Task: estimate the ML-r2SCAN, quasi-harmonic to first order result for WIr4Al4 (I4/mmm).
Answer: mean linear thermal expansion at 300 K by r2SCAN 7.1 10⁻⁶/K

Q: What does ML-r2SCAN+rVV10, quasi-harmonic to first order give for Sn$_3$IrPt$_6$S$_{12}$ (No. 160)?
A: The mean linear thermal expansion at 300 K by r2SCAN is 6.7 10⁻⁶/K.

Q: What does ML-DFT-r2SCAN give for Cu$_2$SnAu (No. 82)?
A: The mean linear thermal expansion at 300 K is 19.8 ppm/K.

Q: What does ML-DFT-r2SCAN give for Mg$_{31}$ZnO$_{32}$ (No. 221)?
A: The mean linear thermal expansion at 300 K is 10.3 ppm/K.

Q: What does ML-r2SCAN+rVV10, quasi-harmonic to first order give for ordered GaSb$_{0.5}$As$_{0.5}$ (No. 26)?
A: The mean linear thermal expansion at 300 K by r2SCAN is 6.7 10⁻⁶/K.

Q: What does ML-DFT-r2SCAN give for Hf5Mg6Sc5 (C2/c)?
A: The mean linear thermal expansion at 300 K is 11.0 ppm/K.

Task: estimate the ML-r2SCAN, quasi-harmonic to first order result for Y$_6$GaSe$_2$S$_3$ (No. 12).
Answer: mean linear thermal expansion at 300 K by r2SCAN 11.1 10⁻⁶/K

Q: What does ML-r2SCAN, quasi-harmonic to first order give for GaFeO$_3$ (No. 167)?
A: The mean linear thermal expansion at 300 K by r2SCAN is 7.2 10⁻⁶/K.

Q: What does ML-r2SCAN, quasi-harmonic to first order give for Zr$_4$TaN$_4$ (No. 87)?
A: The mean linear thermal expansion at 300 K by r2SCAN is 5.9 10⁻⁶/K.

Q: What does ML-DFT-r2SCAN give for Hf$_6$Co$_7$Al$_{16}$ (No. 46)?
A: The mean linear thermal expansion at 300 K is 9.0 ppm/K.

Q: What does ML-r2SCAN, quasi-harmonic to first order give for cobalt dioxide (No. 62)?
A: The mean linear thermal expansion at 300 K by r2SCAN is 6.0 10⁻⁶/K.

Task: estimate the ML-DFT-r2SCAN result for Ti$_2$MnPtC (No. 123).
Answer: mean linear thermal expansion at 300 K 7.4 ppm/K

Q: What does ML-r2SCAN, quasi-harmonic to first order give for Pd$_6$AuSn (No. 12)?
A: The mean linear thermal expansion at 300 K by r2SCAN is 13.0 10⁻⁶/K.

Q: What does ML-r2SCAN, quasi-harmonic to first order give for PdGa$_2$O$_5$ (No. 68)?
A: The mean linear thermal expansion at 300 K by r2SCAN is 6.0 10⁻⁶/K.

Task: estimate the ML-DFT-r2SCAN result for La$_{10}$HfTiAl$_{24}$Sn (No. 194).
Answer: mean linear thermal expansion at 300 K 12.0 ppm/K

Q: What does ML-DFT-r2SCAN give for LaAl$_4$Si$_2$ (No. 189)?
A: The mean linear thermal expansion at 300 K is 14.8 ppm/K.

Q: What does ML-r2SCAN, quasi-harmonic to first order give for ZrYCoAl (No. 216)?
A: The mean linear thermal expansion at 300 K by r2SCAN is 10.2 10⁻⁶/K.

Q: What does ML-DFT-r2SCAN give for ordered Ta$_{0.6}$Nb$_{0.4}$C (No. 189)?
A: The mean linear thermal expansion at 300 K is 5.1 ppm/K.

Q: What does ML-DFT-r2SCAN give for ScGeO2(BO3) (P-1)?
A: The mean linear thermal expansion at 300 K is 5.2 ppm/K.

Task: estimate the ML-r2SCAN, quasi-harmonic to first order result for Sn$_2$In$_2$O$_7$ (No. 227).
Answer: mean linear thermal expansion at 300 K by r2SCAN 8.9 10⁻⁶/K

Q: What does ML-r2SCAN, quasi-harmonic to first order give for MgCu3 (P63/mmc)?
A: The mean linear thermal expansion at 300 K by r2SCAN is 17.8 10⁻⁶/K.

Q: What does ML-r2SCAN, quasi-harmonic to first order give for La$_4$Si$_4$Ge$_4$Ir$_3$Rh (No. 47)?
A: The mean linear thermal expansion at 300 K by r2SCAN is 9.2 10⁻⁶/K.

Task: estimate the ML-r2SCAN, quasi-harmonic to first order result for Ti2Mn2AlCu (I41/amd).
Answer: mean linear thermal expansion at 300 K by r2SCAN 11.4 10⁻⁶/K

Q: What does ML-r2SCAN, quasi-harmonic to first order give for ordered TiSn$_{0.125}$Si$_{0.875}$ (No. 2)?
A: The mean linear thermal expansion at 300 K by r2SCAN is 8.7 10⁻⁶/K.